Surrogate-model predictions

β-Mn-type Mo3Al2C (110)/cubic RuSi (110) interface; ML-r²SCAN+rVV10 (remark: this method failed a lab check: work of separation); interface separation energy 4.44 J/m^2
orthorhombic ZrSi (010)/tetragonal Si3Ge (110) [diamond structure (100)] interface; ML-r²SCAN+rVV10 (remark: this method failed a lab check: work of separation); interface separation energy 2.56 J/m^2
fcc Ac (111)/cubic GaAs (110) interface; ML-r²SCAN+rVV10 (remark: this method failed a lab check: work of separation); interface separation energy 1.74 J/m^2
Pm-3m ZrRu(110) on Pnma TiSi(110); ML-r²SCAN+rVV10; interface separation energy 3.27 J/m^2
cubic ScAs (100)/cubic ScB12 (110) interface; ML-r²SCAN+rVV10; interface separation energy 2.08 J/m^2
P4/nmm Ba2OTe(001) on R-3m Bi2Te2Se(0001); ML-r²SCAN+rVV10; interface separation energy 0.33 J/m^2
monoclinic Pt3Si (110)/orthorhombic HfSi2 (001) interface; ML-r²SCAN+rVV10; interface separation energy 3.8 J/m^2
orthorhombic NiSi (001)/tetragonal ZnP2 (001) interface; ML-r²SCAN+rVV10 (remark: this method failed a lab check: work of separation); interface separation energy 1.63 J/m^2